Estimates for ideal, clean interfaces

compound & theory & remark & work of separation [J/m²] \\
\hline
Pm$\bar{3}$m KNiF$_{3}$ (100)/P2$_{1}$/c NdS$_{2}$ (010) junction & ML-r²SCAN+rVV10 & - & 1.02 \\
Fm-3m Ca(110) on I41/amd Sn(100) & ML-r²SCAN+rVV10 & - & 1.9 \\
P4/nmm LaCuOS (001)/I4/mmm Ba$_{2}$SnO$_{4}$ (001) junction & ML-r²SCAN+rVV10 & - & 1.5 \\
Fddd TiSi$_{2}$ (001)/Pnma SnSe (100) junction & ML-r²SCAN+rVV10 & this method failed a lab check: work of separation & 0.96 \\
I4/mmm TaNi$_{2}$ (110)/Fm$\bar{3}$m Al (111) junction & ML-r²SCAN+rVV10 & - & 3.76 \\
C2/c ZrMo$_{2}$O$_{8}$ (20$\bar{1}$)/F$\bar{4}$3m AlP (111)A junction & ML-r²SCAN+rVV10 & - & 1.98 \\
Fm$\bar{3}$m Pt (100)/I4/m Ba$_{2}$CaWO$_{6}$ (001) junction & ML-r²SCAN+rVV10 & this method failed a lab check: work of separation & 1.59 \\
P2/c ScTaO4(110) on F-43m ZnTe(110) & ML-r²SCAN+rVV10 & - & 0.41 \\